Machine-learning estimates, not calculations

4H-carborundum, defect pair of Ga at the C position and a F interstitial (Ga_C–Fᵢ) / surrogate DFT-HSE06 / association energy (energy released on pairing) for EF at the VBM 1.27 eV
monoclinic hafnium dioxide [P2₁/c], defect pair of Be at the Hf position and F at the O position (BeHf–FO) / ML-DFT-HSE06 / association energy (energy released on pairing) for (Be_Hf-F_O)⁺ formed from Be_Hf⁰ + F_O⁺ 0.64 eV
monoclinic ZrO2 [P21/c], S on O's site next to Zn on Zr's site / ML-estimated DFT-HSE06 / association energy (energy released on pairing) for neutral defects 3.73 eV
θ-Al2O3 [C2/m], Ag on Al's site next to F on O's site / ML-predicted DFT-HSE06 / association energy (energy released on pairing) for (Ag_Al-F_O)⁺ formed from Ag_Al⁰ + F_O⁺ 0.71 eV